Machine-learning estimates

Calculations on ZnLi2GeS4 (Pmn21) with ML-r2SCAN (remark: without LO-TO splitting) yield a highest optical phonon frequency at Γ of 425 1/cm.